Machine-learning estimates, not calculations

* cubic Rb2O (110) on top of cubic KBr (100): ML-r2SCAN+rVV10 work of separation (WoS) 0.4 J/m2
* P63/mmc C(0001) on P-3m1 Mg3Sb2(10-11): ML-r2SCAN+rVV10 (remark: this method failed a lab check: work of separation) work of separation (WoS) 0.3 J/m2
* tetragonal ThOS (001) on top of cubic Si (110): ML-r2SCAN+rVV10 work of separation (WoS) 1.1 J/m2
* P21/m Ir4Si5(001) on Pnma TiB(001): ML-r2SCAN+rVV10 work of separation (WoS) 3.9 J/m2